crystal & symmetry & functional & formation energy [eV per atom] \\
\hline
Ta3Ti2ZnC2S5 & P4mm & ML-r2SCAN meta-GGA & -1.09 \\